anti-anatase-structured Mo₂N(101)/AgMg(110) interface / ML-r2SCAN+rVV10 (remark: this method failed a lab check) / work of separation 2.3 J/m²
RhIrAl₂ (space group Fm3̄m) / ML-r²SCAN / shear modulus 109 GPa
PrScS₃ (space group Cmcm) / ML-HSE06 (remark: 4f levels left out) / predicted band gap 1.3 eV
a-ZrO₂ with a LuSc metal gate / ML-r²SCAN (remark: a learned potential made the glass; this method failed a lab check) / effective work function 3.6 eV
CaGa₂Te₄ (space group I422) / ML-r2SCAN+rVV10 / bulk modulus 31 GPa
CsMgAuS₂ (space group Cmme) / ML-r2SCAN+rVV10 / energy of formation -1.2 eV per atom
antiperovskite Sr₃GeO (space group Pnma) / ML-GW (G0W0@r2SCAN) / predicted band gap 1.0 eV
AlSb, Sb antisite on the Al site (Sb(Al)) / ML-r2SCAN with HSE06 band edges (remark: further charges may be stable) / transition level above valence band (+1/0) 0.9 eV
KLa₅S₈ (space group C2/m) / ML-HSE06 / predicted band gap 2.9 eV
Rb2K4CdP2Te (space group P4/mmm), (110) surface / ML-r²SCAN / ionization potential 2.1 eV
Y₇Nb₃Cu₉Bi₂As₁₄ (space group P4̄2m) / ML-r²SCAN / shear modulus 43 GPa
monolayer TiS₃ in contact with TiN(100) / ML-r2SCAN+rVV10 with HSE06 band edges (remark: this method failed a lab check) / electron barrier 0.1 eV